Surrogate-model predictions

According to ML-predicted HSE06 hybrid DFT, a pair made of a substitutional S impurity at the O site and a substitutional Br impurity at the O site in baddeleyite-type hafnium(IV) oxide has a pairing energy for Br_O^{+1} + S_O^{+4} ⇌ (Br_O-S_O)^{+5} (positive = bound) of 0.09 eV.
According to ML-predicted HSE06 hybrid DFT, a pair made of a substitutional Ta impurity at the Ga site and a substitutional As impurity at the N site in wurtzite gallium mononitride has a pairing energy for neutral defects (positive = bound) of 0.45 eV.
At the ML-HSE06 hybrid DFT level, Ga on Zr's site next to Zn on Zr's site in monoclinic ZrO2 [P21/c] shows a pairing energy for Ga_Zr^{0} + Zn_Zr^{+1} ⇌ (Ga_Zr-Zn_Zr)^{+1} (positive = bound) of 1.1 eV.
At the surrogate HSE06 hybrid DFT level, Be on Ga's site next to interstitial N in zinc-blende GaP [F-43m] shows a pairing energy for Be_Ga^{-1} + N_i^{-1} ⇌ (Be_Ga-N_i)^{-2} (positive = bound) of -0.12 eV.